Surrogate-model predictions

{"compound": "α-Al2O3", "space_group": "R-3c", "system": "substitutional Zn on the Al sublattice paired with a N interstitial", "method": "ML-estimated HSE06", "remark": "shallow levels aren't counted", "+2/+1 level relative to the VBM [eV]": 0.88}
{"compound": "monoclinic HfO2", "space_group": "P21/c", "system": "Cu_Hf-Co_i complex", "method": "estimated HSE06", "remark": "shallow levels aren't counted", "+2/+1 level relative to the VBM [eV]": 1.18}
{"compound": "Si-I", "system": "complex of a Ni atom at an interstitial site and a Si interstitial", "method": "estimated HSE06", "remark": "shallow levels aren't counted", "location of ε(+2/0) above the valence band edge [eV]": 0.49}